Estimates, from a fitted model

Columns: ML-estimated band gap energy [eV]; ML-estimated shear modulus [GPa]; ML-estimated total thermal conductivity [W/(cm K)]; ML-estimated bulk modulus K [GPa]
NaNdTiO₄ (P4/nmm) | 3.93 60 0.0199 113
AsTe₀.₆Se₁.₄ | 1.19 12 0.0102 21.5
EuAlW₂O₇ | 1.21 79 0.0347 155
Li2CaSnTe4 | 1.07 11 0.0100 25.2
Ga0.47Sc0.53O | 2.01 61 0.131 124
BaFeTe₃Rh | 0.12 17 0.0101 34.2
Cs₁.₉Tl₀.₁SeCl₆ | 2.83 6.9 0.0054 13.3
Na7SmOs2Br18 | 1.76 6.7 0.0058 15.0
Li₃CeBi₃F₁₉ | 2.98 17 0.0118 26.3
Ir₀.₂₆₈Pd₀.₄₀₂S₂ | 1.17 29 0.084 47.0
Ba0.8Sn0.2Cu1.79Se3 (Pnma) | 0.95 19 0.0073 47.1
Ba3Ge2Ag2S8 | 2.72 21 0.0066 43.7
Ba₄Cl₂Ge₃O₀.₀₄S₈.₉₆ | 2.93 16 0.0081 32.0
Ga₀.₅₉C₀.₄₁N | 3.79 40 0.072 83
Ba2Sb2Se3O2 | 1.74 19 0.0095 35.5
CaTiSe₃ | 0.34 25 0.0077 55